Na2Au3Zn5 (space group No. 36) by ML-DFT-r2SCAN -> resistivity at 300 K 29.0 μΩ cm
glassy 60.3SiO2·23.3ZrO2·10.6SrO·5.8Na2O by ML-r²SCAN+rVV10 (remark: a learned potential made the glass) -> Young's modulus 69 GPa
Sr2SnTe3 (space group No. 15), (20-1) facet by ML-DFT-r2SCAN -> adsorption energy of H by r2SCAN 1.22 eV
Sr2SnO4 (space group P42/ncm), interstitial Mg by an ML model of the study of a defect (r²SCAN, against HSE06's band edges) (remark: further charges may be stable) -> defect's formation energy in mid-gap, under the growth that favours it 1.51 eV